Predictions of a model fitted to DFT for known or invented materials

When LaZn$_{11}$Sb$_2$Rh$_3$ (space group P2$_1$/m, no. 11) is calculated with ML-DFT (r2SCAN), the predicted energy band gap is 0.00 eV.
When Na$_2$CaNpO$_4$ (space group P31m, no. 157) is calculated with ML-DFT (r2SCAN), the predicted energy band gap is 1.40 eV.
When Mg$_{21}$O$_{20}$ (space group Pmmm, no. 47) is calculated with ML-DFT (r2SCAN), the predicted energy band gap is 0.00 eV.
We ran ML-DFT (r2SCAN) on Mg$_2$Ga$_2$O$_5$ (space group P-4, no. 81) and found that its predicted energy band gap is 3.07 eV.
We ran ML-DFT (r2SCAN) on Ag2SnAsS4 (space group P4mm) and found that its predicted energy band gap is 0.00 eV.
When MnFeIrPd4 (space group I4/mmm) is calculated with ML-DFT (r2SCAN), the predicted energy band gap is 0.00 eV.
We ran ML-r2SCAN+rVV10 on HfV$_2$MoO$_{10}$ (space group Pmn2$_1$, no. 31) and found that its predicted energy band gap is 2.63 eV.
We ran ML-r2SCAN+rVV10 on Ba4Ca4Be2SnAs8 (space group Cc) and found that its predicted energy band gap is 0.72 eV.
When RbNi(SnN)2Br (space group Pna21) is calculated with ML-DFT (r2SCAN), the predicted energy band gap is 0.94 eV.
When SiTe$_3$Mo$_6$Se$_{10}$ (space group R3m, no. 160) is calculated with ML-r2SCAN+rVV10, the predicted energy band gap is 0.50 eV.
When YZrAl$_3$ (space group P2$_1$/m, no. 11) is calculated with ML-DFT (r2SCAN), the predicted energy band gap is 0.00 eV.
When Ba$_4$YIr$_3$O$_{12}$ (space group C2/m, no. 12) is calculated with ML-r2SCANh, the predicted energy band gap is 0.70 eV.